Machine-learning estimates for materials that may not exist (not calculations)

single-layer GeS/Ta(111) was studied in ML-r²SCAN+rVV10, where its unrelaxed separation energy per unit area equals 5.94 J/m².
Within ML-r²SCAN+rVV10, single-layer WSe2/Ni(110) is found to have an unrelaxed separation energy per unit area of 1.23 J/m².
single-layer phosphorene/NbC(100) was studied in ML-r²SCAN+rVV10, where its unrelaxed separation energy per unit area equals 0.92 J/m².
single-layer ZrSe2/Ta(110) was studied in ML-r²SCAN+rVV10, where its unrelaxed separation energy per unit area equals 2.31 J/m².